# ML estimates for possibly hypothetical materials (not calculations)

ML-r2SCAN+D3 gives a-As$_{13}$Ga$_{20}$Te$_{67}$ (remark: a learned potential made the glass) a predicted gap without tail states of 1.00 eV.
an ML model of the study of adsorption in HSE06 (starting from r2SCAN's structures) predicts that the (0001) facet of In$_{2}$AsSe (space group R-3m) has a H adsorption energy (HSE06) of 0.28 eV.
ML-r2SCAN predicts that Ca$_{3}$Si$_{5}$Ru$_{3}$Se$_{15}$S$_{4}$ (space group P3) has a formation energy of -0.88 eV atom⁻¹.
ML-r2SCAN predicts that Ag in dilute solid solution in platinum (space group P6$_{3}$/mmc) has an enthalpy of dissolution of the solute from its elemental form of 0.10 eV.
ML-r2SCAN+rVV10 with HSE06 band edges predicts that Fm-3m HfB$_{12}$(110)/P-4m2 CdZnTe$_{2}$(100) [zincblende (110)] (remark: this method failed a lab check) has an n-type Schottky barrier height of 0.70 eV.
ML-r2SCAN gives intermetallic LuAl$_{5}$Fe$_{4}$Ir$_{2}$ (space group Cmcm) a bulk modulus B of 150 GPa.
ML-r2SCAN+U gives Dy2Ho2Mn2TcSO12 (space group P21/c) a G of 76 GPa.
ML-r2SCAN gives La$_{3}$O$_{3}$S (space group R-3) a high-frequency relative permittivity of 7.32.
ML-DD-RSH-CAM predicts that a P vacancy (V$_{P}$) in calcium indium phosphide Ca$_{3}$In$_{2}$P$_{4}$ (space group C2/c) (remark: further charges may be stable) has a (+1/0) level relative to the valence band maximum of 0.90 eV.
ML-r2SCAN predicts that LiNbO3-type magnesium metasilicate has a bulk modulus B of 235 GPa.
ML-r2SCAN gives AlSb(001) contacted by ZrZn$_{2}$ an interfacial energy per unit area (γ$_{int}$) of 0.55 J m-2.
ML-PBEsol gives intermetallic BiSr$_{2}$ (space group I4/mmm) a bulk modulus B of 27.7 GPa.